A fitted model's guesses for known or invented materials.

With ML-DFT (r2SCAN), we obtain for the (100) surface of CaBa2F6 [Immm] an ionization potential of 7.53 eV.

With ML-r2SCAN+rVV10, we obtain for the (100) surface of dineodymium triselenide (Nd2Se3) [Pnma] (remark: 4f levels left out) an ionization potential of 5.98 eV.